All results below come from a machine-learned surrogate that estimates what the named method would give; none is a calculation or measurement. Some random noise has been added.

Based on ML-predicted DFT-r2SCAN, the relaxed work of adhesion for an overlayer of Au(111) on TaSi2(10-11) with 6.3 atoms of boron per square nanometre at the buried interface (remark: not checked against measurements) is estimated at about 1.6 J m-2.
Question: For the W(110)/ZnO(10-10) interface after the addition of chlorine at an areal density of 6.0 nm^-2 (remark: this method failed a lab check: a work of adhesion's change between two substrates), what is the impurity-modified work of separation in ML-predicted r²SCAN+rVV10? Answer: 0.5 J m-2.
Using ML-predicted DFT-r2SCAN, we find that the dopant segregation energy for phosphorus at a site normally held by Si where Ti5Ge3 (Mn5Si3 type) meets SiGe(110) (remark: an idealized interface) is -1.5 eV.
As for a substitutional magnesium atom at the buried interface of NiAl-covered Si(110) (remark: an idealized interface), the best-site segregation energy with ML-predicted DFT-r2SCAN comes out at -3.20 eV.
Within ML-predicted DFT-r2SCAN, the best-site segregation energy for an interface between NbGe2 (CrSi2 type) and Ge(110) containing an interstitial fluorine atom (remark: an idealized interface) comes to about -1.02 eV.
With ML-predicted DFT-HSE06, the binding energy (neutral defects, isolated defects minus complex) for the boron–boron complex (B_Ge–B_Ge) in α-Ge is 0.06 eV.
Within the ML-predicted DFT-HSE06 approximation, the E_bind for neutral pair from neutral constituents (positive if bound) for a Sb_P-Cl_i pair in zinc-blende gallium(III) phosphide takes the value 0.3 eV.
Applied to ErSi on Si(110) with magnesium occupying one Si site at the interface (remark: an idealized interface), ML-predicted DFT-r2SCAN gives the interfacial segregation energy (energy at the preferred interface site, taking the semiconductor interior as zero) as -2.4 eV.
For Co(0001) deposited over 1.4e15 atoms/cm² of boron on Mo2C(101) (remark: not checked against measurements), the relaxed separation work at the ML-predicted DFT-r2SCAN level of theory is 4.35 J m-2.
For a system consisting of silver at an interstitial site at the interface between Tl (hcp) and SiGe(110) (remark: an idealized interface), the ML-predicted DFT-r2SCAN dopant segregation energy (positive if the dopant prefers the semiconductor interior to every interface site) is -2.6 eV.
For reference, the ML-predicted r²SCAN+rVV10 relaxed adhesion energy (work per area to split the interface, minimized over which surface keeps the impurity) for the Co(0001)/Li3PO4(110) interface with oxygen at a dose of 6.5e14 cm^-2 (remark: this method failed a lab check: a work of adhesion's change between two substrates) is 0.6 J m-2.
The relaxed separation work (lower of the values for leaving the impurity on the film or on the substrate) obtained with ML-predicted DFT-r2SCAN for the Cr(110)/rutile-type GeO2(110) boundary decorated with 2.8 atoms of silicon per square nanometre (remark: not checked against measurements) is 1.1 J m-2.
Applied to Na_Al-Mn_i in θ-aluminum oxide, ML-predicted DFT-HSE06 gives the binding energy (positive if they attract) (between neutral defects) as 7.77 eV.
The ML-predicted DFT-r2SCAN value of the interfacial dopant segregation energy for the Cu_i defect at the junction of YPb3 (relaxed from COD 1522335) and Ge(001) (remark: an idealized interface) is -1.8 eV.
The segregation energy per atom (most stable interface position minus a position inside the semiconductor) obtained with ML-predicted DFT-r2SCAN for interstitial hydrogen at the SiGe(110) face beneath a layer of Ir (remark: an idealized interface) is about -1.4 eV.
